Neural-network predictions for materials that may not exist.

Crystal & Space group & System & Functional & Remark & Result \\
\hline
AuHoRh2 intermetallic & Fm-3m, #225 & - & ML-r2SCAN & - & formation energy from the elements -0.6 eV per atom \\
chromium titanium telluride (CrTi2Te4) & C2/m, #12 & - & ML-r2SCAN & - & estimated E_g 0.0 eV \\
interface of GaAs with Si1−xGex (x = 0.90625) on InAs(001) & - & - & ML-HSE06+SOC & this method failed a lab check & CBM of the second layer relative to the first layer -0.1 eV \\
fcc Ga & - & dilute Fe impurity & ML-r2SCAN & - & solution energy relative to the elemental solute 0.3 eV \\
BaF2 (111) with a Pt (100) overlayer & - & - & ML-r²SCAN+rVV10 with HSE06 band edges & this method failed a lab check & n-type Schottky barrier 4.3 eV \\
Li4 Mo1 N2 O2 (011) & P-1, #2 & from the bulk band edges & ML-r2SCAN & - & IP 4.9 eV \\
interface of AlxGa1−xAs (x = 0.1875) with Zn0.9375Mg0.0625S0.3125Se0.6875 on GaAs(001) & - & - & ML-HSE06+SOC & this method failed a lab check & VBM of the first layer relative to the second layer 1.0 eV \\
Fe1 Pt6 Sc4 Si1 Ti1 & P-6, #174 & - & ML-r2SCAN & - & plasma frequency 2.4 eV \\